Estimates, from a fitted model

# ML-estimated highest phonon frequency [cm⁻¹]; ML-estimated thermal conductivity [W/(m K)]; ML-estimated elastic modulus [GPa]
Sc2V5O13 is 974, 3.62, 115
I0.9Rb0.1 is 185, 0.487, 10.3
KAg(SN)2 is 1181, 1.04, 23.4
HfTl2S3 [C2/m] is 310, 0.80, 41.3
Mn2P2Se5O is 677, 4.78, 43.6
IBr3 is 242, 0.76, 13.9
B3Br3N4 is 2050, 3.61, 19.4
RbSeBO is 1741, 1.39, 19.6
MoP2SrO8 is 1185, 3.66, 98
ScS2 is 443, 4.18, 98
Fe2SO6 is 1227, 6.2, 126
Li2CaH4Se2O10 is 2079, 1.34, 60
Ti0.71Ge0.29O2 is 851, 5.3, 267
Dy2O15Sc4Te3 is 779, 1.58, 118
cadmium monochloride is 232, 1.27, 25.6
MoSb [I4_1md] is 259, 29.3, 205
BaLa2V2N6 is 857, 2.96, 158
RbLaNb2S7 is 451, 0.66, 49.2
BaGd2CdO5 is 616, 1.56, 137
Mg2As0.22P1.78O7 [C2/m] is 1229, 3.98, 164
GaFeS2 is 403, 4.52, 75
Ca2CdWO6 is 809, 2.35, 157
lithium tetraamidoaluminate [P4/n] is 3405, 2.56, 45.7
Pb0.46Sn0.54Te [Fm-3m] is 35.1, 2.05, 62